compound & space group & method & result \\
\hline
LiY2HgSe4 & Pm, No. 6 & ML-DFT-HSE06 & predicted band gap 1.53 eV \\
Ta5InAg3Hg6Au27 & P4mm, No. 99 & ML-DFT-r2SCAN & bulk modulus B0 129 GPa \\